Surrogate-model predictions

surrogate r²SCAN+rVV10 run on hexagonal Ti3Se4 (10-10) grown on inverse perovskite Ti3AlN (110) finished: work of separation = 2.69 J/m²
surrogate r²SCAN+rVV10 run on rhombohedral Ni3Se2 (10-11) grown on cubic LiBr (100) (remark: this method failed a lab check: work of separation) finished: work of separation = 0.32 J/m²
surrogate r²SCAN+rVV10 run on rhombohedral Sb (01-15) grown on body-centered cubic Mo (100) finished: work of separation = 3.24 J/m²
surrogate r²SCAN+rVV10 run on tetragonal MnIr (110) grown on Pu2C3-type Y2C3 (100) finished: work of separation = 2.86 J/m²
surrogate r²SCAN+rVV10 run on Pm-3m YB6(110) on Pm-3m ZrRh3(110) finished: work of separation = 6.19 J/m²
surrogate r²SCAN+rVV10 run on C40-structured VSi2 (0001) covered by Os (0001) (remark: this method has passed no lab check, and failed one on pairs that react) finished: work of separation = 5.04 J/m²
surrogate r²SCAN+rVV10 run on cubic Ir (111) grown on cubic ZrB12 (100) finished: work of separation = 4.88 J/m²
surrogate r²SCAN+rVV10 run on tetragonal HfH2 (101) grown on TiAl3-type NbGa3 (001) finished: work of separation = 2.61 J/m²